Surrogate-model predictions

a R32 Ni<sub>3</sub>Se<sub>2</sub>(10-11)/Im-3m Cr(100) stack was studied in ML-estimated r2SCAN+rVV10, where its work of separation equals 2.55 J/m². a P4/mbm Nb<sub>3</sub>B<sub>2</sub>(100)/Fd-3m LiZn(110) stack was studied in ML-estimated r2SCAN+rVV10, where its work of separation equals 2.66 J/m². Within ML-estimated r2SCAN+rVV10, a Fm-3m NiSi<sub>2</sub>(111)/Pm-3m RbAu(110) stack (remark: this method failed a lab check: work of separation) is found to have a work of separation of 1.21 J/m². an I4<sub>1</sub>md TaP(103)/P-3m1 SiTe<sub>2</sub>(10-10) stack was studied in ML-estimated r2SCAN+rVV10, where its work of separation equals 1.06 J/m². Within ML-estimated r2SCAN+rVV10, a P-6m2 WC(11-20)/P-31m CdAs<sub>2</sub>O<sub>6</sub>(10-12) stack (remark: this method failed a lab check: work of separation) is found to have a work of separation of 2.27 J/m². Within ML-estimated r2SCAN+rVV10, a P2<sub>1</sub>/m TaSe<sub>3</sub>(10-1)/P-3m1 Li<sub>2</sub>CeP<sub>2</sub>(0001) stack (remark: this method failed a lab check: work of separation) is found to have a work of separation of 0.36 J/m². a Fd-3m LaRu<sub>2</sub>(110)/Fd-3m Ca<sub>2</sub>Nb<sub>2</sub>O<sub>7</sub>(110) stack was studied in ML-estimated r2SCAN+rVV10 (remark: this method failed a lab check: work of separation), where its work of separation equals 1.31 J/m². a P-6m2 WC(10-10)/Pnma CsPbBr<sub>3</sub>(010) stack was studied in ML-estimated r2SCAN+rVV10 (remark: this method failed a lab check: work of separation), where its work of separation equals 0.53 J/m². Within ML-estimated r2SCAN+rVV10, Im-3m W(110) on P6/mmm YSi2(10-11) is found to have a work of separation of 3.75 J/m². the MoB<sub>2</sub>(01−12)–Al<sub>3</sub>Sc(111) interface was studied in ML-estimated r2SCAN+rVV10 (remark: this method has passed no lab check, and failed one on pairs that react), where its work of separation equals 3.18 J/m². a Fd-3m YRh<sub>2</sub>(111)/P4/mmm FePd(001) stack was studied in ML-estimated r2SCAN+rVV10, where its work of separation equals 3.83 J/m². the NiGe(111)–Sc(0001) interface was studied in ML-estimated r2SCAN+rVV10 (remark: this method has passed no lab check, and failed one on pairs that react), where its work of separation equals 3.48 J/m². Within ML-estimated r2SCAN+rVV10, a P4<sub>2</sub>/mnm IrO<sub>2</sub>(110)/Im-3m Na(110) stack is found to have a work of separation of 2.43 J/m². a R-3m PdCoO<sub>2</sub>(0001)/Fm-3m Al(100) stack was studied in ML-estimated r2SCAN+rVV10, where its work of separation equals 5.6 J/m². Fm-3m Cu(100) on I-42d CaGeN2(001) was studied in ML-estimated r2SCAN+rVV10 (remark: this method failed a lab check: work of separation), where its work of separation equals 1.9 J/m². P6422 TaSi2(0001) on P-4m2 InGaP2(100) [zincblende (110)] was studied in ML-estimated r2SCAN+rVV10 (remark: this method failed a lab check: work of separation), where its work of separation equals 1.64 J/m². Within ML-estimated r2SCAN+rVV10, an Im-3 IrP<sub>3</sub>(100)/P4/nmm LiOH(001) stack is found to have a work of separation of 0.18 J/m². a P4<sub>2</sub>/mnm FeF<sub>2</sub>(001)/P-4m2 HgCdTe<sub>2</sub>(001) [zincblende (100)] stack was studied in ML-estimated r2SCAN+rVV10, where its work of separation equals 0.52 J/m². an I4/mmm Pa(110)/Pmmn TaNi<sub>3</sub>(001) stack was studied in ML-estimated r2SCAN+rVV10, where its work of separation equals 4.47 J/m². a Pm-3m PrMg(110)/R-3m RbSmO<sub>2</sub>(10-14) stack was studied in ML-estimated r2SCAN+rVV10 (remark: this method failed a lab check: work of separation), where its work of separation equals 0.9 J/m². a P4<sub>2</sub>/n Hf<sub>3</sub>Ge(100)/I4<sub>1</sub>/a BaWO<sub>4</sub>(001) stack was studied in ML-estimated r2SCAN+rVV10 (remark: this method failed a lab check: work of separation), where its work of separation equals 1.63 J/m². Within ML-estimated r2SCAN+rVV10, the zinc blende-structured BN(110)–Sb(0001) interface (remark: this method failed its lab check) is found to have a work of separation of 0.46 J/m². Within ML-estimated r2SCAN+rVV10, a Pm-3m ZrRh<sub>3</sub>(111)/C2/m NbTe<sub>2</sub>(10-1) stack is found to have a work of separation of 1.83 J/m². Within ML-estimated r2SCAN+rVV10, Sc(0001) on OsO2(110) (rutile structure) (remark: this method has passed no lab check, and failed one on pairs that react) is found to have a work of separation of 5.63 J/m². a P6<sub>3</sub>/mmc Hf(10-11)/P4<sub>2</sub>/mnm CoF<sub>2</sub>(101) stack was studied in ML-estimated r2SCAN+rVV10 (remark: this method failed a lab check: work of separation), where its work of separation equals 3.08 J/m². a Cmmm Ta<sub>5</sub>B<sub>6</sub>(010)/P4/mmm CuAu(101) stack was studied in ML-estimated r2SCAN+rVV10, where its work of separation equals 4.02 J/m². a Pa-3 PdSb<sub>2</sub>(111)/P-3c1 Mg<sub>4</sub>Ta<sub>2</sub>O<sub>9</sub>(0001) stack was studied in ML-estimated r2SCAN+rVV10 (remark: this method failed a lab check: work of separation), where its work of separation equals 0.86 J/m². Within ML-estimated r2SCAN+rVV10, Pm-3m FeRh(111) on Fd-3m LaNi2(100) is found to have a work of separation of 3.38 J/m². Within ML-estimated r2SCAN+rVV10, a P-43m Cu<sub>3</sub>VS<sub>4</sub>(110)/Fm-3m Li<sub>2</sub>Se(110) stack is found to have a work of separation of 0.82 J/m². Within ML-estimated r2SCAN+rVV10, a Pm-3m ScPt<sub>3</sub>(100)/I4<sub>1</sub>/amd In<sub>2</sub>S<sub>3</sub>(001) stack (remark: this method failed a lab check: work of separation) is found to have a work of separation of 1.74 J/m². Within ML-estimated r2SCAN+rVV10, a Pm-3m PrB<sub>6</sub>(111)/R-3 ZnPdF<sub>6</sub>(0001) stack (remark: this method failed a lab check: work of separation) is found to have a work of separation of 3.21 J/m². Im-3m V(100) on Fm-3m TbN(100) was studied in ML-estimated r2SCAN+rVV10 (remark: this method failed a lab check: work of separation), where its work of separation equals 2.9 J/m².